These calculated values have been blurred a little, so none is exact

When Sr on La's site next to a vacancy of La in rhombohedral LaAlO3 in R-3c is calculated with approximate HSE06 (remark: Sr_La–v_La(+1) has rearranged away from the named sites; the host may rearrange around Sr_La–v_La(+1); a lower state of Sr_La–v_La(+1) may be missing), the binding energy (attraction positive) for Sr_La(0) + v_La(+1) → Sr_La–v_La(+1) is 1.45 eV.
When H at an interstitial site and N on the O sublattice on neighbouring sites in baddeleyite-type HfO2 is calculated with approximate HSE06, the +2/0 thermodynamic level (from VBM) is 1.73 eV.
We ran approximate HSE06 on Te on Si's site next to a vacancy of Si in silicon and found that its ε(-1/-2) − E_V is 1.87 eV.
When Sn on Si's site next to interstitial O in low quartz (SiO2) is calculated with approximate HSE06, the binding energy (positive if they attract) (Sn_Si(0) + O_i(+1) → Sn_Si–O_i(+1)) is 0.62 eV.
We ran approximate HSE06 on a nearest-neighbor pair of a V_O vacancy and La in place of one Zr atom in monoclinic ZrO2 and found that its defect-pair binding energy for La_Zr(-1) + v_O(0) → La_Zr–v_O(-1) is 0.62 eV.
We ran approximate r2SCAN on As(i)(+5) in Al2O3 in R-3c (corundum) (remark: r2SCAN's barrier changed by +0.56 eV from the smaller supercell to the larger, so it may not be converged in the cell's size) and found that its long-range migration barrier (in all three dimensions) is 3.81 eV.
We ran approximate HSE06 on Re on W's site next to a vacancy of W in bulk 2H-WS2 (remark: Re_W–v_W(-3) may not be converged; the donor level of Re_W is probably too deep; v_W(-3) may not be converged) and found that its binding energy (positive if they attract) (Re_W(0) + v_W(-3) → Re_W–v_W(-3)) is 1.34 eV.
We ran approximate HSE06 on S on the C site beside P on the Si site in 4H-SiC and found that its energy gain upon P_Si(+1) + S_C(+2) → P_Si–S_C(+3) is -1.68 eV.
We ran approximate r2SCAN on the +2 state of Ge on interstitial sites in zinc-blende GaAs and found that its migration enthalpy (in all three dimensions) is 1.73 eV.
We ran approximate HSE06 on Sn on In's site next to interstitial O in bixbyite In2O3 and found that its complex binding energy, Sn_In(+1) + O_i(+1) → Sn_In–O_i(+2) is -0.95 eV.
When Ta on Hf's site next to a vacancy of Zr in Hf0.5Zr0.5O2 in hafnia's polar orthorhombic form, with Hf and Zr in alternate (001) planes is calculated with approximate HSE06 (remark: Ta_Hf–v_Zr can rearrange into a lower defect), the transition level for -1/-3 relative to the VBM is 1.91 eV.
When Ca migration by the vacancy mechanism in ZnS in F-43m (zinc-blende, on Zn's site, paired with a vacancy of Zn, charge -2) is calculated with approximate r2SCAN (remark: The r2SCAN search in 216 sites also met a path whose top is at only about 1.3 eV), the energy barrier for diffusion (excluding formation) (in all three dimensions) is 1.7 eV.
When As on interstitial sites carrying total charge -1 in hafnon, HfSiO4 is calculated with approximate HSE06, the migration barrier (along [0 0 1]) is 1.03 eV.
When the F_O-V_Ge complex in rutile GeO2 is calculated with approximate HSE06 (remark: the host may rearrange around F_O–v_Ge(0); F_O–v_Ge can rearrange into a lower defect), the location of ε(0/-2) above the valence band edge is 1.9 eV.
We ran approximate HSE06 on K migration by the interstitial mechanism in BN in P63/mmc (hexagonal, charge +1) and found that its migration barrier (within the (0 0 1) plane) is 0.08 eV.
We ran approximate HSE06 on a nearest-neighbor pair of a vacant Se site and In in place of one Zn atom in zinc-blende ZnSe and found that its complex binding energy, In_Zn(+1) + v_Se(0) + 2 e⁻ → In_Zn–v_Se(-1) is 1.7 eV.